ML-r2SCAN predicts that ZrFeIn4 in Pbcm has a G of 40.8 GPa.
ML-r2SCAN gives Y2Ni3RhB4 in P-4m2, #115 a G of 98 GPa.
ML-r2SCAN+rVV10 gives Ga2Sb2Te7S in C2, #5 a G of 12.5 GPa.
ML-r2SCAN predicts that RbPbF3 in Pm-3m, #221 has a G of 13.7 GPa.
ML-r2SCAN+rVV10 predicts that Na3TaO4 in Pmn21 has a G of 16.7 GPa.
ML-r2SCAN gives NiPd3Ge6S6 in R-3 a G of 53 GPa.
ML-r2SCAN gives LaTiVO6 in Cm, #8 a G of 44.3 GPa.
ML-r2SCAN predicts that Mg6AlSn in P4/mmm, #123 has a G of 27.0 GPa.